Task: estimate the ML-HSEsol result for BaMg3O4 (P21).
Answer: predicted band gap 4.8 eV

Task: estimate the ML-HSE06 result for ScAlSe3 (Pnma).
Answer: predicted band gap 2.6 eV